Compound & Theory & Remark & n-type SBH [eV] \\
\hline
cubic Pt (110)/monoclinic Cu$_{2}$SiSe$_{3}$ (010) interface & ML-r2SCAN+rVV10 with HSE06 band edges & this method failed a lab check & 0.7 \\